# Predictions of a model fitted to DFT for real and hypothetical materials

| compound | space group | case | functional | remark | result |
|---|---|---|---|---|---|
| triclinic SrAl$_2$Se$_4$O$_{12}$ | P-1 | - | ML-r²SCAN | - | electron band mass 3.2 m_0 |
| tetragonal cesium hydrogen selenide (CsSeH) | I4/m | (121) face | ML-r2SCAN+rVV10 | - | E$_{surf}$ 0.24 J/m2 |
| SiBON glass (32.7 at.% Si, 7.7 at.% B, 25 at.% O and 34.6 at.% N) | - | - | ML-r2SCAN+rVV10 | a learned potential made the glass | formation energy -1.70 eV/atom |
| interface between Fe$_3$Pt and ZnTe(001) | - | - | ML-r²SCAN | - | interfacial energy γ 1.94 J/m2 |